Machine-learning estimates (not calculations).

[ML-DFT (r2SCAN)] Pd4CaGe2(100) surface (P42/mnm, #136): Ead of H using r²SCAN = -0.4 eV